Machine-learning estimates, not calculations

Compound; Space group; Case; Method; Remark; Result
cubic In₂O₃; -; fluorine–sodium complex (F_O–Na_In); estimated HSE06; shallow levels aren't counted; (+/2+) level relative to the valence band maximum 0 eV
zinc-blende Si₀.₅Ge₀.₅; -; arsenic–sodium complex (As_Si–Naᵢ), ordered mixed crystal; surrogate HSE06; shallow levels aren't counted; (0/2+) level relative to the valence band maximum 0.85 eV
ZrSiO4; I41/amd; Ga on Zr's site next to a vacancy of O; ML-HSE06; shallow levels aren't counted; (−/+) level relative to the valence band maximum 3.61 eV
Cu2O; Pn-3m; C on O's site next to F on O's site; ML-predicted HSE06; shallow levels aren't counted; (0/+) level relative to the valence band maximum 0.47 eV
GaN; -; magnesium–vacancy complex (Mg_Ga–V_N); estimated HSE06; shallow levels aren't counted; (0/2+) level relative to the valence band maximum 0.77 eV
monoclinic HfO₂; -; tungsten–manganese complex (W_Hf–Mnᵢ); ML-estimated HSE06; shallow levels aren't counted; (3+/4+) level relative to the valence band maximum 2.04 eV
cubic Sc2O3; Ia-3; Be on Sc's site next to interstitial Fe; ML-estimated HSE06; shallow levels aren't counted; (+/2+) level relative to the valence band maximum 1.96 eV
theta-Al₂O₃; -; boron–nickel complex (B_Al–Niᵢ); surrogate HSE06; shallow levels aren't counted; (0/+) level relative to the valence band maximum 3.72 eV
low quartz (SiO₂); -; gallium–yttrium complex (Ga_O–Y_Si); estimated HSE06; shallow levels aren't counted; (3+/4+) level relative to the valence band maximum 0.86 eV
alpha-CaF₂; -; silicon–calcium complex (Si_Ca–Caᵢ); ML-estimated HSE06; shallow levels aren't counted; (−/0) level relative to the valence band maximum 8.62 eV
cubic Y₂O₃; Ia-3; carbon–copper complex (C_Y–Cu_Y); ML-estimated HSE06; shallow levels aren't counted; (0/+) level relative to the valence band maximum 1.54 eV
HfSiO₄; I4₁/amd; lanthanum–tin complex (La_Hf–Sn_Hf); surrogate HSE06; shallow levels aren't counted; (0/+) level relative to the valence band maximum 0.27 eV